Throughout this document, values are a machine-learned model's estimates of what the named functional would produce, not calculations or measurements. Some random noise has been added.

The ML-predicted r2SCAN minimum segregation energy (interface minus semiconductor interior, at the most favourable site) for the Pd_i defect at the SiGe(001) face beneath a layer of Ni2Si (Co2Si type) (remark: an idealized interface) is -1.38 eV.
With the ML-predicted HSE06 functional, the binding energy (drop in energy from two distant neutral defects to one neutral pair) for a single N interstitial and one Ti atom in place of a host Zr atom on neighbouring sites in ZrSiO4 works out to about 0.6 eV.
For the Ti_i defect as a nearest neighbour of one As atom in place of a host O atom in La2O3, we find the ML-predicted HSE06 complex binding energy (sum of the two neutral formation energies minus that of the neutral pair) to be 3.7 eV.
For the defect-pair binding energy for interstitial Al paired with the W_i defect at nearest-neighbour distance in rhombohedral LaAlO3 (remark: all defects neutral), the ML-predicted HSE06 value is 1.7 eV.
This section concerns an interstitial Na atom at the boundary between Si(001) and a film of Ga (α-gallium) (remark: an idealized interface), whose segregation energy (minimum dopant energy over interface sites minus its energy within the semiconductor) in ML-predicted r2SCAN is -1.7 eV.
In this work, the film-substrate work of separation (including relaxation, with the impurity remaining on the surface where it is more stable) for the Cu(111)/HfO2(111) (baddeleyite structure) interface with an amount of B equivalent to 0.67 ML (remark: this method failed a lab check: a work of adhesion's change between two substrates) at the ML-predicted r2SCAN+rVV10 level is 1.1 J/m2.
Modelling SiGe, ordered as zinc blende (the real alloy is random) containing Nb occupying one Ge site and Hf substituting for Si as nearest neighbours with ML-predicted HSE06, one finds that the pair binding strength (energy by which the neutral pair lies below its separate neutral constituents) is about 1.97 eV.
Within ML-predicted r2SCAN, the relaxed work of separation (cost per unit area of detaching the film, with the impurity on the more favourable face) for Cu3Au(111) in contact with tetragonal zirconia-type ZrO2(101) across an interface containing Cl at 4.4 atoms per nm² (remark: not checked against measurements) comes to 0.3 J/m².
For the defect formed when an empty Sn lattice site captures a single Mn interstitial in litharge-type SnO, the pair binding energy (energy of the isolated neutral defects minus that of the neutral pair) expected from ML-predicted HSE06 is 1.7 eV.
